Surrogate-model predictions

surrogate r2SCAN+rVV10 run on P4/mmm TaRu(101)/Im-3m sodium(100) interface finished: work of separation = 1.41 J/m²
surrogate r2SCAN+rVV10 run on I4_1/amd tin(101)/Cmcm Y3Ge4(001) interface finished: work of separation = 1.46 J/m²
surrogate r2SCAN+rVV10 run on R-3m RbHoO2(10-14)/P-3m1 magnesium chloride (0001) interface finished: work of separation = 0.28 J/m²
surrogate r2SCAN+rVV10 run on P63/mmc Ti(0001) on P42/mmc PtS(110) (remark: this method failed a lab check: work of separation) finished: work of separation = 4.14 J/m²
surrogate r2SCAN+rVV10 run on Fm-3m Cu(100) on Pnma Ba3GeO(010) (remark: this method failed a lab check: work of separation) finished: work of separation = 1 J/m²
surrogate r2SCAN+rVV10 run on P-6m2 tungsten carbide (11-20)/P6_3/mmc cadmium(10-10) interface finished: work of separation = 2.33 J/m²
surrogate r2SCAN+rVV10 run on Immm Nb3B4(001)/P6/mmm BaAg5(11-21) interface finished: work of separation = 2.5 J/m²
surrogate r2SCAN+rVV10 run on P-6m2 tungsten mononitride (0001)/Fm-3m barium telluride (100) interface (remark: this method failed a lab check: work of separation) finished: work of separation = 1.54 J/m²